Machine-learning estimates, not calculations

In(001) on Tl(10$\bar{1}$1) by surrogate r2SCAN+rVV10 → W$_{sep}$ 0.91 J m-2
SrSnO$_{3}$(001) on WSe$_{2}$(0001) by surrogate r2SCAN+rVV10 → W$_{sep}$ 0.41 J m-2
Pt$_{2}$Si(112) on NbGa$_{3}$(101) by surrogate r2SCAN+rVV10 → W$_{sep}$ 2.93 J m-2
Ir$_{2}$Si(001) on CuAlSe$_{2}$(110) by surrogate r2SCAN+rVV10 (remark: this method failed a lab check: work of separation) → W$_{sep}$ 1.98 J m-2